BaAl2P2 (P21/m), native aluminum interstitial (Al_i) by ML-HSE06 (remark: further charges may be stable) -> trap level Et − Ev (1+/0) 0.8 eV
ordered Sr0.5Ba1.5Ge (Pmc21), native germanium interstitial (Ge_i) by ML-r²SCAN with HSE06 band edges (remark: further charges may be stable) -> trap level Et − Ev (1+/0) 0.3 eV
KDyS2 (R-3m), bromine substitutional on sulfur (Br_S) by ML-HSE06 (remark: further charges may be stable; 4f levels left out) -> trap level Et − Ev (1+/0) 3.2 eV
K2AuP (Cmcm), gadolinium substitutional on gold (Gd_Au) by ML-r²SCAN+rVV10 with HSE06 band edges (remark: further charges may be stable; 4f levels left out) -> trap level Et − Ev (1+/0) 0.9 eV
TiZr3O8 (Immm), Nb on Ti's site by ML-DD-RSH-CAM (remark: further charges may be stable) -> trap level Et − Ev (1+/0) 4.0 eV
Li2Er2B2TeO10 (P21/c), native lithium interstitial (Li_i) by ML-r²SCAN with HSE06 band edges (remark: further charges may be stable; 4f levels left out) -> trap level Et − Ev (1+/0) 4.0 eV
Ba6Y4Ta3Ga3O24 (Pna21), zirconium substitutional on yttrium (Zr_Y) by ML-PBE0 (remark: further charges may be stable) -> trap level Et − Ev (1+/0) 5.2 eV
Al4Si3O12 (I222), W on Si's site by ML-r²SCAN with HSE06 band edges (remark: further charges may be stable) -> trap level Et − Ev (1+/0) 4.0 eV
ordered Zr0.5Ti0.5O2 (P2/c), manganese substitutional on titanium (Mn_Ti) by ML-HSE06 (remark: further charges may be stable) -> trap level Et − Ev (1+/0) 0.8 eV
Mg4GeS5 (R-3m), sulfur antisite on the germanium site (S_Ge) by ML-HSE06 (remark: further charges may be stable) -> trap level Et − Ev (1+/0) 0.2 eV
Hf2N2Se (P63/mmc), molybdenum substitutional on hafnium (Mo_Hf) by ML-HSE06 (remark: further charges may be stable) -> trap level Et − Ev (1+/0) 0.8 eV
ordered Al1.5In0.5NO (C2/c), native nitrogen interstitial (N_i) by ML-HSE06 (remark: further charges may be stable) -> trap level Et − Ev (1+/0) 0.6 eV